Learned estimates of DFT results for possibly hypothetical materials (not calculations):

At the ML model of a dielectric-dependent hybrid + SOC level, the SrZrO<sub>3</sub>/NaSbO<sub>3</sub> heterojunction, (001) orientation, at the in-plane lattice constant of GdScO<sub>3</sub> (remark: this method failed a lab check) shows a hole barrier from the first layer into the second of 0.24 eV.

According to an ML model of a dielectric-dependent hybrid + SOC, the β-AlGaO<sub>3</sub>/β-In<sub>0.5</sub>Ga<sub>1.5</sub>O<sub>3</sub> heterojunction, (−201) orientation, at the in-plane lattice constant of β-Al<sub>0.5</sub>Ga<sub>1.5</sub>O<sub>3</sub> (remark: this method failed a lab check) has a hole barrier from the first layer into the second of -0.54 eV.

At the ML model of a dielectric-dependent hybrid + SOC level, the LaScO<sub>3</sub>/PbSn<sub>0.5</sub>Ti<sub>0.5</sub>O<sub>3</sub> heterojunction, (001) orientation, at the in-plane lattice constant of CaTiO<sub>3</sub> (remark: this method failed a lab check) shows a hole barrier from the first layer into the second of -0.85 eV.

At the ML model of a dielectric-dependent hybrid + SOC level, the PbZr<sub>0.5</sub>Hf<sub>0.5</sub>O<sub>3</sub>/KNbO<sub>3</sub> heterojunction, (001) orientation, at the in-plane lattice constant of LaScO<sub>3</sub> (remark: this method failed a lab check) shows a hole barrier from the first layer into the second of 0.63 eV.

According to an ML model of a dielectric-dependent hybrid + SOC, LaAl0.75Lu0.25O3/CaSnO3 on LSAT(001) (remark: this method failed a lab check) has a hole barrier from the first layer into the second of 1.08 eV.

According to an ML model of a dielectric-dependent hybrid + SOC, the SrSnO<sub>3</sub>/Ba<sub>0.5</sub>Ca<sub>0.5</sub>Zr<sub>0.25</sub>Hf<sub>0.75</sub>O<sub>3</sub> heterojunction, (001) orientation, at the in-plane lattice constant of La<sub>0.5</sub>Y<sub>0.5</sub>Al<sub>0.25</sub>Lu<sub>0.75</sub>O<sub>3</sub> (remark: this method failed a lab check) has a hole barrier from the first layer into the second of -0.18 eV.

According to an ML model of a dielectric-dependent hybrid + SOC, the NaSbO<sub>3</sub>/LaAlO<sub>3</sub> heterojunction, (001) orientation, at the in-plane lattice constant of Na<sub>0.5</sub>Ag<sub>0.5</sub>Ta<sub>0.5</sub>Nb<sub>0.5</sub>O<sub>3</sub> (remark: this method failed a lab check) has a hole barrier from the first layer into the second of -0.81 eV.

According to an ML model of a dielectric-dependent hybrid + SOC, the β-Al<sub>1.5</sub>Ga<sub>0.5</sub>O<sub>3</sub>/β-Al<sub>1.5</sub>In<sub>0.5</sub>O<sub>3</sub> heterojunction, (001) orientation, at the in-plane lattice constant of β-Al<sub>1.25</sub>In<sub>0.25</sub>Ga<sub>0.5</sub>O<sub>3</sub> (remark: this method failed a lab check) has a hole barrier from the first layer into the second of -0.11 eV.

At the ML model of a dielectric-dependent hybrid + SOC level, the SrSnO<sub>3</sub>/Ba<sub>0.5</sub>Pb<sub>0.5</sub>Hf<sub>0.75</sub>Sn<sub>0.25</sub>O<sub>3</sub> heterojunction, (001) orientation, at the in-plane lattice constant of AgTaO<sub>3</sub> (remark: this method failed a lab check) shows a hole barrier from the first layer into the second of -1.15 eV.

At the ML model of a dielectric-dependent hybrid + SOC level, the NaSbO<sub>3</sub>/NaTa<sub>0.5</sub>Sb<sub>0.5</sub>O<sub>3</sub> heterojunction, (001) orientation, at the in-plane lattice constant of CaSnO<sub>3</sub> (remark: this method failed a lab check) shows a hole barrier from the first layer into the second of -0.11 eV.

At the ML model of a dielectric-dependent hybrid + SOC level, the β-In<sub>0.5</sub>Ga<sub>1.5</sub>O<sub>3</sub>/β-Al<sub>1.25</sub>Ga<sub>0.75</sub>O<sub>3</sub> heterojunction, (−201) orientation, at the in-plane lattice constant of β-AlIn<sub>0.5</sub>Ga<sub>0.5</sub>O<sub>3</sub> (remark: this method failed a lab check) shows a hole barrier from the first layer into the second of 0.48 eV.

At the ML model of a dielectric-dependent hybrid + SOC level, the La<sub>0.5</sub>Bi<sub>0.5</sub>InO<sub>3</sub>/LaIn<sub>0.5</sub>Lu<sub>0.5</sub>O<sub>3</sub> heterojunction, (001) orientation, at the in-plane lattice constant of BiScO<sub>3</sub> (remark: this method failed a lab check) shows a hole barrier from the first layer into the second of 0.40 eV.